# A fitted model's guesses

Calculations on AsBaGe (P4/nmm) with ML-PBEsol + SOC yield an electrical resistivity at 300 K of 62 μΩ·cm.
With ML-r2SCAN meta-GGA, we obtain for InScTi2 (R-3) an electrical resistivity at 300 K of 115 μΩ·cm.
With ML-r2SCAN meta-GGA, we obtain for CoIn2N (Fm-3m) an electrical resistivity at 300 K of 32.2 μΩ·cm.
With ML-r2SCAN meta-GGA, we obtain for Mg3P4W (P-6m2) an electrical resistivity at 300 K of 52 μΩ·cm.
Calculations on B5NbYZr2 (Amm2) with ML-r2SCAN meta-GGA yield an electrical resistivity at 300 K of 20.4 μΩ·cm.
Calculations on GaSbSr3 (C2/m) with ML-r2SCAN meta-GGA yield an electrical resistivity at 300 K of 124 μΩ·cm.
Calculations on Al2FeIrNb7 (Pnma) with ML-DFT (PBEsol) yield an electrical resistivity at 300 K of 94 μΩ·cm.
With ML-PBEsol + SOC, we obtain for ThSrSe (I4/mmm) an electrical resistivity at 300 K of 43.7 μΩ·cm.
With ML-r2SCAN meta-GGA, we obtain for Al2GaN3Sc6 (R3) an electrical resistivity at 300 K of 38.6 μΩ·cm.
With ML-PBEsol + SOC, we obtain for InN2ScZr4 (P63mc) an electrical resistivity at 300 K of 44.3 μΩ·cm.
Calculations on B90Hf44Pt (Cmmm) with ML-DFT (PBEsol) yield an electrical resistivity at 300 K of 14.1 μΩ·cm.
With ML-r2SCAN meta-GGA, we obtain for Cu10In7 (C2/m) an electrical resistivity at 300 K of 9.0 μΩ·cm.